A fitted model's guesses for known or invented materials (not first-principles results)

Within ML-r2SCAN+rVV10, the zinc thiogallate (100) surface (Fd-3m, #227) is found to have an ionisation energy of 6.30 eV.

Within ML-r2SCAN+rVV10, from the Fermi surface, KBa3Hf2Nb2O12 (R-3m, #166) is found to have an average plasma frequency ω_p of 2.03 eV.

Within ML-DFT-r2SCAN, YZrCoNiSb2 (R3m, #160) (temperature: 300) is found to have an average LTC at 300 K excluding isotope scattering, from r2SCAN Boltzmann transport calculations of 11.7 W/(m·K).

Sn incorporated on the As sublattice in NpAsO4 (C2/c, #15) was studied in ML-DFT-HSE06 (remark: further charges may be stable), where its (0/−1) defect level above the top of the valence band equals 1.46 eV.

amorphous (Al2O3)0.55(SnO2)0.45 was studied in ML-r2SCAN+rVV10 (remark: a learned potential made the glass), where its elastic modulus (E) equals 157 GPa.

BaSb (P-62m) was studied in ML-r2SCAN+rVV10 (remark: without LO-TO splitting), where its highest optical phonon frequency at Γ equals 165 cm^-1.

ordered Mg0.25Cd0.25Zn0.5O (P3m1, #156) was studied in ML-DFT-r2SCAN, where its CBM effective mass equals 0.227 m0.

Within ML-DFT-r2SCAN, Nb2CAs (P63/mmc, #194) (remark: without LO-TO splitting) is found to have a highest optical phonon frequency at Γ of 589 cm^-1.